# Properties predicted by machine learning for possibly hypothetical materials

Calculations on PaOs3 [P3m1] with ML-r²SCAN+rVV10 yield a Drude plasma frequency of 2.69 eV.
Calculations on a (10-10)-oriented Tl3CoSe3 surface [P6_3/m] with ML-r2SCAN yield an E_vac − E_VBM of 4.44 eV.
Calculations on a (100)-oriented Sc3Ir4Fe14In4Sn14 surface [Amm2] with ML-r2SCAN yield a r²SCAN ΔE_ads(F) of -1.49 eV.
Calculations on melt-quenched amorphous gallium-germanium-selenium (40 at.% Ga, 6 at.% Ge and 54 at.% Se) with ML-r²SCAN with HSE06's shift (remark: a learned potential made the glass; this method failed a lab check) yield an estimated Tauc gap of 1.65 eV.
With ML-r²SCAN+rVV10, we obtain for ThH2-structured Pt2Si(100) with a Rh(111) overlayer (remark: this method failed a lab check) an ideal work of separation (W_sep) of 3.90 J/m^2.
Calculations on a (100)-oriented LiMnNiSi surface [F-43m] with ML-r2SCAN yield a surface energy γ of 1.56 J/m^2.
Calculations on MgZnIn4Sn2N8 [P2_1] with ML-r²SCANh yield a total (electronic + ionic) dielectric constant of 11.4.
Calculations on BaNi(CO3)F2 [P63] with ML-r²SCAN+U and HSE06 yield an ε_inf of 2.77.
Calculations on Ra2Ta5IrO10 [P1] with ML-r²SCAN, quasi-harmonic to first order yield a direction-averaged linear expansion coefficient αL(300 K) computed with the r2SCAN functional of 5.5 ppm/K.
Calculations on Sr0.5Pb0.5Zr0.75Ti0.25O3/KTa0.5Nb0.5O3 on LaGaO3(001) with an ML model of a dielectric-dependent hybrid + SOC (remark: this method failed a lab check) yield a valence-band offset (Sr0.5Pb0.5Zr0.75Ti0.25O3 minus KTa0.5Nb0.5O3) of 1.21 eV.
Calculations on a (101)-oriented C20H38N2O8 surface [P-1] with ML-r²SCAN+rVV10 yield an E_vac − E_VBM of 5.75 eV.
With ML-HSE06 + SOC, we obtain for InP/In0.0625Al0.9375As0.625Sb0.375 on InP(001) (remark: this method failed a lab check) a conduction-band offset (In0.0625Al0.9375As0.625Sb0.375 minus InP) of 0.59 eV.
With ML-r²SCAN+rVV10 with HSE06 band edges, we obtain for Fm-3m Ag(111) on R-3m AgInO2(11-20) (remark: this method failed a lab check) an n-type SBH of 0.20 eV.
Calculations on a (11-1)-oriented La3Al4Si2 surface [C2/m] with ML-r2SCAN yield a surface energy γ of 1.13 J/m^2.
With ML-r2SCAN, we obtain for RaGa2As2O7 [Cm] an ε∞ (r2SCAN) of 3.16.
Calculations on Ce3USnO10 [P2_1/c] with ML-r²SCAN+U (remark: without LO-TO splitting) yield a highest Γ-point phonon frequency of 675 cm-1.
With ML-r2SCAN, we obtain for Nd6Ni6P16Te [Cm] an E_form of -0.97 eV/atom.
With ML-r²SCAN with hybrid band edges, we obtain for amorphous Ba0.6Si0.4O1.4 on InGaSb2 (remark: a learned potential made the glass; this method failed a lab check) a conduction band offset (CBO, barrier for electrons) of 3.06 eV.
With ML-r²SCAN+rVV10, we obtain for Zn3CrSn3WO12 [R-3] a shear modulus of elasticity of 71 GPa.
With ML-HSE06, we obtain for NH4BPO4F [P2_13] an estimated band gap of 7.87 eV.
With ML-DD-RSH-CAM, we obtain for Al replacing Be (Al_Be) in BeZnSe2 [P-4m2] (remark: further charges may be stable) a (+/0) donor level above the valence band of 3.62 eV.
With ML-r²SCAN+rVV10, we obtain for LiPr8Te4As3Se4 [Cmmm] an E_form of -1.85 eV/atom.
With ML-r²SCAN on a learned potential's paths, we obtain for diffusion of interstitial Au in Ag2AuSb [Cmcm] (path: the easiest) a migration barrier Em of 0.22 eV.
With ML-r²SCAN, quasi-harmonic to first order, we obtain for La4Nb2CuAg [P-1] a direction-averaged linear expansion coefficient αL(300 K) computed with the r2SCAN functional of 11.1 ppm/K.